These notes report only estimates from a machine-learned model of what the named methods would give, not calculations or measurements. Some random noise has been added.

In the ML-estimated HSE06 description of a single Ag interstitial adjacent to an interstitial Cr atom in InGaZnO4, the pairing energy (isolated neutral defects minus neutral pair, positive if bound) is about 0.3 eV.
For the Sn-on-Ge substitution at the interface that Ge(001) forms with Hf5Si3 (remark: an idealized interface), ML-estimated r2SCAN gives the dopant segregation energy (positive if the dopant prefers the semiconductor interior to every interface site) as about 0.0 eV.
For the solute segregation energy (energy with the dopant at its preferred interface site less that with it in the semiconductor) for the Ga_Si substitutional defect at the interface of Y2Au (relaxed from COD 2018284) on Si(110) (remark: an idealized interface), the ML-estimated r2SCAN value is -0.9 eV.
The entry for Ge with the Al-on-Ge substitution sitting right next to an interstitial Cu atom records the ML-estimated HSE06 binding energy (cost of moving the two defects far apart, all species neutral) as 1.2 eV.
With ML-estimated HSE06, the pair stabilization energy (energy saved by combining two neutral defects into a neutral complex) for the O interstitial with substitutional vanadium on the Ge site as its nearest neighbour in rutile GeO2 is 2.3 eV.
Using ML-estimated r2SCAN+rVV10, we find that the relaxed work of separation for Fe(110) on Hf-ended SrHfO3(010) (orthorhombic perovskite structure) with 6.0 atoms/nm² of B where the two meet (remark: this method failed a lab check: a work of adhesion's change between two substrates) is 1.59 J/m2.
The value we adopt for the ML-estimated HSE06 pair binding energy (neutral charge states, negative if unbound) of a pair of adjacent defects in zinc-blende ZnTe comprising a single Br atom replacing Te and the Au_Zn substitutional defect is about 1.71 eV.
As for the interface between Ca(111) and N-ended Ta2N(11-21) (ε-Fe2N structure) containing 1.75 ML of B (remark: this method has passed no lab check, and failed one on pairs that react), the work of separation (relaxed separated slabs minus the joined interface, per unit area, with the impurity on its preferred side) with ML-estimated r2SCAN+rVV10 comes out at 1.8 J/m².
Method: ML-estimated r2SCAN; property: work of separation after relaxation; structure: NiAl(110) bonded to Ni2B(112) (CuAl2 structure) with F at an areal density of 5.3 nm^-2 in between (remark: not checked against measurements); value: 1.43 J/m².
